Rough figures, taken from calculations and perturbed at random.

Approximate r²SCAN+rVV10 with HSE06 band edges | MoS2 on MgPSe3 | CBM of MoS2 relative to MgPSe3 | -0.35 eV
Note on a vertical MoxW1−xS2 (x = 0.75)/gallium selenide heterostructure of monolayers: CBM of Mo0.75W0.25S2 relative to GaSe with approximate r²SCAN+rVV10 with HSE06 band edges is -0.4 eV.
The approximate r²SCAN+rVV10 with HSE06 band edges value of the CBM of ZrS3 relative to In2Se3-oct for a vertical zirconium trisulfide/In2Se3-oct heterostructure of monolayers is about 1.02 eV.
When a vertical bismuth selenide/gallium(II) sulfide heterostructure of monolayers is treated with approximate r²SCAN+rVV10 with HSE06 band edges, the CBM of Bi2Se3 relative to GaS is -2.48 eV.
For MoSe2 on MoS2, the CBM of MoSe2 relative to MoS2 expected from approximate r²SCAN+rVV10 with HSE06 band edges is 0.2 eV.
The approximate r²SCAN+rVV10 with HSE06 band edges value of the CBM of PtS2 relative to InSe for PtS2 on InSe is -0.4 eV.
The table lists the approximate r²SCAN+rVV10 with HSE06 band edges CBM of Mo0.75W0.25Se2 relative to WSSe for a vertical MoxW1−xSe2 (x = 0.75)/WSSe heterostructure of monolayers as -0.23 eV.
The CBM of YOI relative to MoSe2 obtained with approximate r²SCAN+rVV10 with HSE06 band edges for a vertical yttrium oxyiodide/molybdenum diselenide heterostructure of monolayers is 1.4 eV.
Estimated CBM of MoTeS relative to Mo0.75W0.25Te2 for a vertical MoTeS/MoxW1−xTe2 (x = 0.75) heterostructure of monolayers (approximate r²SCAN+rVV10 with HSE06 band edges): -1.48 eV.
The approximate r²SCAN+rVV10 with HSE06 band edges prediction for the CBM of PbBi2Te4 relative to SnS2 of a vertical PbBi2Te4/tin disulfide heterostructure of monolayers is about -0.3 eV.
With the approximate r²SCAN+rVV10 with HSE06 band edges functional, the CBM of MoSeTe relative to HfS2 for a vertical MoSeTe/hafnium disulfide heterostructure of monolayers (remark: unreliable, as it has next to no gap) works out to about 1.02 eV.
Here the CBM of ZrNBr relative to PtSSe for a vertical zirconium nitride bromide/PtSSe heterostructure of monolayers is given by approximate r²SCAN+rVV10 with HSE06 band edges as -0.37 eV.
Within approximate r²SCAN+rVV10 with HSE06 band edges, the CBM of Cu2WS4 relative to HfSe3 for a vertical copper tungsten sulfide/hafnium triselenide heterostructure of monolayers comes to 0.98 eV.
For reference, the approximate r²SCAN+rVV10 with HSE06 band edges CBM of PtSTe relative to phosphorene for a vertical PtSTe/phosphorene heterostructure of monolayers is -0.16 eV.
For a vertical MoTeS/WTeS heterostructure of monolayers, the CBM of MoTeS relative to WTeS expected from approximate r²SCAN+rVV10 with HSE06 band edges is about -0.5 eV.
The approximate r²SCAN+rVV10 with HSE06 band edges result for the CBM of WS2 relative to ZnPS3 of WS2 on ZnPS3 is -0.28 eV.
For a system consisting of a vertical MoSi2N4/Bi2Te2Se heterostructure of monolayers, the approximate r²SCAN+rVV10 with HSE06 band edges CBM of MoSi2N4 relative to Bi2Te2Se is about 1.07 eV.
The approximate r²SCAN+rVV10 with HSE06 band edges prediction for the CBM of Mo0.75W0.25Se2 relative to MoSTe of a vertical MoxW1−xSe2 (x = 0.75)/MoSTe heterostructure of monolayers is about -0.3 eV.
